Surrogate-model predictions

| formula | functional | remark | work of separation W_sep [J/m2] |
|---|---|---|---|
| Pt(110) (Fm-3m) deposited on LiZnP(110) (F-43m) | ML-estimated r²SCAN+rVV10 | this method failed a lab check: work of separation | 3.18 |
| Co2AlSi2(01-11) (P-3m1) deposited on Y2C(0001) (R-3m) | ML-estimated r²SCAN+rVV10 | - | 2.78 |
| F-43m CdSe(110) on P63/mmc K3Sb(0001) | ML-estimated r²SCAN+rVV10 | - | 0.34 |
| Ti(10-10) (P6_3/mmc) deposited on TaO2(100) (P4_2/mnm) | ML-estimated r²SCAN+rVV10 | - | 3.91 |
| Ba4Sb2O(101) (I4/mmm) deposited on CaO(100) (Fm-3m) | ML-estimated r²SCAN+rVV10 | - | 0.48 |
| NbGe2(10-10) (P6_222) deposited on YCo5(10-10) (P6/mmm) | ML-estimated r²SCAN+rVV10 | - | 4.05 |
| Cu3Ge(001) (Pmmn) deposited on ZrGe2(010) (Cmcm) | ML-estimated r²SCAN+rVV10 | - | 2.62 |
| ThSe(100) (Fm-3m) deposited on MgSiAs2(001) (I-42d) | ML-estimated r²SCAN+rVV10 | this method failed a lab check: work of separation | 1.23 |
| YSi(010) (Cmcm) deposited on Pd3S(111) (Cmcm) | ML-estimated r²SCAN+rVV10 | - | 3.54 |
| RbTmS2(10-11) (R-3m) deposited on KYS2(10-11) (R-3m) | ML-estimated r²SCAN+rVV10 | - | 1.19 |
| ScNiBi(110) (F-43m) deposited on ScPdSb(100) (F-43m) | ML-estimated r²SCAN+rVV10 | - | 1.68 |
| LaTaO4(100) (P2_1/c) deposited on CdF2(110) (Fm-3m) | ML-estimated r²SCAN+rVV10 | - | 1.96 |